Machine-learning estimates, not calculations

tetragonal Nb5Te4(100) grown on L21 Co2FeAl(111) was studied in surrogate r2SCAN+rVV10, where its work of separation equals 1.97 J/m2.
Within surrogate r2SCAN+rVV10, Cu3Au-type PaIr3(100) grown on orthorhombic CaNb2O4(100) (remark: this method failed a lab check: work of separation) is found to have a work of separation of 2.42 J/m2.